ML-r2SCAN+rVV10 with HSE06 band edges predicts that Pbcn W2C(010) on P42/mnm GeO2(100) (remark: this method failed a lab check) has a Schottky barrier to the conduction band of 0.21 eV.
ML-r2SCAN+rVV10 with HSE06 band edges gives hexagonal WN(0001)/cubic KNiF₃(110) (remark: this method failed a lab check) a Schottky barrier to the conduction band of 2.23 eV.
ML-r2SCAN+rVV10 with HSE06 band edges gives hexagonal LaGa₂(0001)/cubic CdSe(110) (remark: this method failed a lab check) a Schottky barrier to the conduction band of -0.35 eV.
ML-r2SCAN+rVV10 with HSE06 band edges predicts that cubic Ir(110)/hexagonal AlN(0001)A, coincidence cell 2 (remark: this method failed a lab check) has a Schottky barrier to the conduction band of 3.36 eV.
ML-r2SCAN+rVV10 with HSE06 band edges gives hexagonal Zr₃Al₃C₅(0001)/rhombohedral CaMgC₂O₆(10-14) (remark: this method failed a lab check) a Schottky barrier to the conduction band of 1.85 eV.
ML-r2SCAN+rVV10 with HSE06 band edges gives α-Pt₂Si(100)/antifluorite Li₂O(111), coincidence cell 2 (remark: this method failed a lab check) a Schottky barrier to the conduction band of 5.00 eV.
ML-r2SCAN+rVV10 with HSE06 band edges predicts that bcc Na(100)/orthorhombic Mg₂SiO₄(100) (remark: this method failed a lab check) has a Schottky barrier to the conduction band of 1.74 eV.
ML-r2SCAN+rVV10 with HSE06 band edges gives orthorhombic Pd₂B(110)/orthorhombic NdGaO₃(001) (remark: this method failed a lab check; 4f levels left out) a Schottky barrier to the conduction band of 2.57 eV.
ML-r2SCAN+rVV10 with HSE06 band edges predicts that fcc Pt(111)/tetragonal SnO₂(100) (remark: this method failed a lab check) has a Schottky barrier to the conduction band of 0.34 eV.
ML-r2SCAN+rVV10 with HSE06 band edges gives tetragonal Pd₄Se(110)/trigonal SiO₂(01-11) (remark: this method failed a lab check) a Schottky barrier to the conduction band of 4.02 eV.
ML-r2SCAN+rVV10 with HSE06 band edges predicts that tetragonal TaP(001)/monoclinic Y₂GeO₅(20-1) (remark: this method failed a lab check) has a Schottky barrier to the conduction band of 1.26 eV.
ML-r2SCAN+rVV10 with HSE06 band edges predicts that P-3m1 Ag2F(10-10) on R-3m RbDyTe2(0001), fit 2 (remark: this method failed a lab check; 4f levels left out) has a Schottky barrier to the conduction band of 1.95 eV.
ML-r2SCAN+rVV10 with HSE06 band edges gives fluorite-type NiSi₂(111)/cubic CsPbF₃(100) (remark: this method failed a lab check) a Schottky barrier to the conduction band of 1.46 eV.
ML-r2SCAN+rVV10 with HSE06 band edges predicts that cubic TiN(100)/wurtz-stannite Cu₂HgSiSe₄(010) (remark: this method failed a lab check) has a Schottky barrier to the conduction band of 0.01 eV.
ML-r2SCAN+rVV10 with HSE06 band edges gives D022 NbGa₃(112)/tetragonal Ca₄As₂O(001) (remark: this method failed a lab check) a Schottky barrier to the conduction band of 0.57 eV.
ML-r2SCAN+rVV10 with HSE06 band edges predicts that Fm-3m TiN(100) on P63/m AcBr3(10-10) (remark: this method failed a lab check) has a Schottky barrier to the conduction band of 0.41 eV.
ML-r2SCAN+rVV10 with HSE06 band edges gives MAX-phase Ti₂AlN(0001)/rhombohedral RhF₃(10-14) (remark: this method failed a lab check) a Schottky barrier to the conduction band of 1.35 eV.
ML-r2SCAN+rVV10 with HSE06 band edges predicts that α-MoGe₂(101)/orthorhombic Sr₂PdO₃(001) (remark: this method failed a lab check) has a Schottky barrier to the conduction band of 0.49 eV.
ML-r2SCAN+rVV10 with HSE06 band edges predicts that β-Ta₂N(10-10)/cubic Si(110) (remark: this method failed a lab check) has a Schottky barrier to the conduction band of 0.62 eV.
ML-r2SCAN+rVV10 with HSE06 band edges gives P-62m Pd2Si(0001) on R-3m Ba3V2O8(0001) (remark: this method failed a lab check) a Schottky barrier to the conduction band of 1.72 eV.
ML-r2SCAN+rVV10 with HSE06 band edges predicts that bcc Ta(110)/hexagonal SrP(10-10) (remark: this method failed a lab check) has a Schottky barrier to the conduction band of 0.13 eV.
ML-r2SCAN+rVV10 with HSE06 band edges gives Cmcm YGe3(001) on Pna21 BiInO3(010), fit 3 (remark: this method failed a lab check) a Schottky barrier to the conduction band of 1.39 eV.
ML-r2SCAN+rVV10 with HSE06 band edges predicts that delafossite PtCoO₂(0001)/chalcopyrite ZnSnSb₂(100) (remark: this method failed a lab check) has a Schottky barrier to the conduction band of 0.39 eV.
ML-r2SCAN+rVV10 with HSE06 band edges predicts that P-6m2 WC(10-10) on P-31m CaSb2O6(10-12) (remark: this method failed a lab check) has a Schottky barrier to the conduction band of 1.04 eV.
ML-r2SCAN+rVV10 with HSE06 band edges predicts that fcc Pt(111)/rock-salt MgO(100) (remark: this method failed a lab check) has a Schottky barrier to the conduction band of 4.32 eV.
ML-r2SCAN+rVV10 with HSE06 band edges gives rock-salt LaBi(100)/tetragonal RbN₃(001) (remark: this method failed a lab check) a Schottky barrier to the conduction band of 1.98 eV.
ML-r2SCAN+rVV10 with HSE06 band edges gives P63/mmc Zr2InN(0001) on I4/mmm Ba4As2O(001) (remark: this method failed a lab check) a Schottky barrier to the conduction band of -0.18 eV.
ML-r2SCAN+rVV10 with HSE06 band edges gives P4/mmm FeNi(001) on I4/mmm Ba3In2O6(001) (remark: this method failed a lab check) a Schottky barrier to the conduction band of -0.35 eV.
ML-r2SCAN+rVV10 with HSE06 band edges predicts that cubic ScAl₃(100)/monoclinic HgCdO₂(100) (remark: this method failed a lab check) has a Schottky barrier to the conduction band of -0.09 eV.
ML-r2SCAN+rVV10 with HSE06 band edges gives fcc Pb(100)/orthorhombic Sr₂In₂O₅(100), coincidence cell 2 (remark: this method failed a lab check) a Schottky barrier to the conduction band of 0.80 eV.
ML-r2SCAN+rVV10 with HSE06 band edges predicts that tetragonal NbAs(001)/rhombohedral CaPtF₆(01-12) (remark: this method failed a lab check) has a Schottky barrier to the conduction band of 1.25 eV.
ML-r2SCAN+rVV10 with HSE06 band edges predicts that tetragonal Nb₃Si₂(100)/cubic GaAs(110) (remark: this method failed a lab check) has a Schottky barrier to the conduction band of 0.79 eV.